Ni3Th7 in P6_3mc by ML-DFT-r2SCAN -> reflectivity (550 nm) 72 %
Ca2Cu4ZnAl3 in P-4m2 by ML-DFT-r2SCAN -> reflectivity (550 nm) 76 %
PuYTe2 in Aem2 by ML-r2SCAN+rVV10 -> reflectivity (550 nm) 27 %
Sn3AlNi12 in P4/mmm by ML-DFT-r2SCAN -> reflectivity (550 nm) 64 %
Rh3Ba2As in R-3m by ML-DFT-r2SCAN -> reflectivity (550 nm) 49 %
Zr4C3 in R3m by ML-DFT-r2SCAN -> reflectivity (550 nm) 42 %
BiPtRhMg in I-4m2 by ML-DFT-r2SCAN -> reflectivity (550 nm) 55 %
Y36Ga2Sn7Pd14 in Pmna by ML-DFT-r2SCAN -> reflectivity (550 nm) 48 %
Au2Cu6Pd4Y in Cm by ML-DFT-r2SCAN -> reflectivity (550 nm) 56 %
Ti7Si29Ni14Sn21 in Imm2 by ML-DFT-r2SCAN -> reflectivity (550 nm) 55 %
Y2Pt4MgGa3 in P-4m2 by ML-DFT-r2SCAN -> reflectivity (550 nm) 52 %
PtIr4Nb5 in P4/mmm by ML-DFT-r2SCAN -> reflectivity (550 nm) 58 %
AlAu3Pd2La3 in Amm2 by ML-DFT-r2SCAN -> reflectivity (550 nm) 49 %
Mn3CoAl3 in Cmcm by ML-DFT-r2SCAN -> reflectivity (550 nm) 51 %
BaRhMoNb in Pmmm by ML-DFT-r2SCAN -> reflectivity (550 nm) 53 %
Sn4IrRhLa2 in Amm2 by ML-DFT-r2SCAN -> reflectivity (550 nm) 45 %
Mn3Ni12Pd7Pt14 in P-1 by ML-DFT-r2SCAN -> reflectivity (550 nm) 65 %
ordered Mg0.5Zn0.5Ag in P4/mmm by ML-DFT-r2SCAN -> reflectivity (550 nm) 65 %
ZrRh2Ni in Imm2 by ML-DFT-r2SCAN -> reflectivity (550 nm) 57 %
Y6Au2Ga in Immm by ML-DFT-r2SCAN -> reflectivity (550 nm) 54 %
Zr3CuIr2 in P4/mmm by ML-DFT-r2SCAN -> reflectivity (550 nm) 51 %
Au8Sn4Ca2SrBa in P31m by ML-DFT-r2SCAN -> reflectivity (550 nm) 56 %
Pd3Sb in Pm-3m by ML-DFT-r2SCAN -> reflectivity (550 nm) 66 %
U3La3Ca6N11 in R-3m by ML-DFT-r2SCAN -> reflectivity (550 nm) 20 %
Ru2SnNi9NbSc2 in Fddd by ML-DFT-r2SCAN -> reflectivity (550 nm) 61 %
V24Ga2Pt3Au5 in R-3m by ML-DFT-r2SCAN -> reflectivity (550 nm) 62 %
CaSc3B2Pd6 in P3m1 by ML-DFT-r2SCAN -> reflectivity (550 nm) 45 %
Zr6O in R-3 by ML-DFT-r2SCAN -> reflectivity (550 nm) 58 %
NiRu3 in P4/mmm by ML-DFT-r2SCAN -> reflectivity (550 nm) 75 %
Ag2Pt7Y3 in R-3m by ML-DFT-r2SCAN -> reflectivity (550 nm) 59 %
Sc8Sb4S3 in R-3m by ML-DFT-r2SCAN -> reflectivity (550 nm) 39 %
RhVHf2 in Ama2 by ML-DFT-r2SCAN -> reflectivity (550 nm) 59 %